These calculated values have been blurred a little, so none is exact

{"formula": "hexagonal La2O3", "case": "substitutional Si on the La site as a nearest neighbour of the H interstitial", "xc": "approximate HSE06", "binding energy (attraction positive) for Si_La(+1) + H_i(-1) → Si_La–H_i(0) [eV]": 0.33}
{"formula": "hexagonal GaN", "case": "Li_Ga-F_i pair", "xc": "approximate HSE06", "remark": "Li_Ga–F_i can rearrange into a lower defect", "E(-2/-3) − E_VBM [eV]": 2.28}
{"formula": "monoclinic HfO2", "case": "tantalum substituting for hafnium beside lutetium at a hafnium site", "xc": "approximate HSE06", "0/-1 thermodynamic level (from VBM) [eV]": 4.97}
{"formula": "Ga2O3", "case": "C on O moving with a neighbouring V_O in the 0 charge state, β-phase", "xc": "approximate HSE06", "migration energy (along [0 1 0]) [eV]": 2.09}
{"formula": "Hf0.5Zr0.5O2 in hafnia's polar orthorhombic form, with Hf and Zr in alternate (001) planes", "case": "Si on Hf's site next to Si on Hf's site", "xc": "approximate HSE06", "remark": "some electrons of Si_Hf–Si_Hf(-2) may be the host's own; some electrons of Si_Hf(-2) may be the host's own", "binding energy for E_F pinned at the conduction band's bottom [eV]": 0.3}
{"formula": "silicon", "case": "Au_Si-P_Si pair", "xc": "approximate HSE06", "binding energy (positive if they attract) (Fermi level at mid-gap) [eV]": 1.13}
{"formula": "monoclinic ZrO2", "sg": "P21/c", "case": "substitutional aluminum on the zirconium sublattice next to a hydrogen atom at an interstitial site", "xc": "approximate HSE06", "binding energy (positive if they attract) (Fermi level at mid-gap) [eV]": 0.88}
{"formula": "Al2O3", "sg": "C2/m", "case": "Zn_Al with a neighbouring V_Al, q = -4, θ-phase", "xc": "approximate r2SCAN", "remark": "The guest and the vacancy have formal charges of one sign, so they may repel, and be kept together only by the definition", "hopping barrier for long-range diffusion (along [0 1 0]) [eV]": 2.51}
{"formula": "α-quartz SiO2", "case": "mobile interstitial Au in the +1 charge state", "xc": "approximate r2SCAN", "hopping barrier for long-range diffusion (along [0 0 1]) [eV]": 0.01}
{"formula": "4H-SiC", "case": "Cl on C's site", "xc": "approximate HSE06", "ε(+2/+1) − E_V [eV]": 2.12}
{"formula": "β-Si3N4", "case": "interstitial O directly beside a vacant Si site", "xc": "approximate HSE06", "remark": "v_Si–O_i(+2) can rearrange into a lower defect; v_Si–O_i can rearrange into a lower defect", "location of ε(+3/+2) above the valence band edge [eV]": 0.13}
{"formula": "cubic Y2O3", "sg": "Ia-3", "case": "Ca at an Y site paired with a Hf_Y substitution", "xc": "approximate HSE06", "+1/0 thermodynamic level (from VBM) [eV]": 0.39}
{"formula": "hafnon, HfSiO4", "case": "Zn_i [0]", "xc": "approximate r2SCAN", "long-range migration barrier (along [0 0 1]) [eV]": 0.07}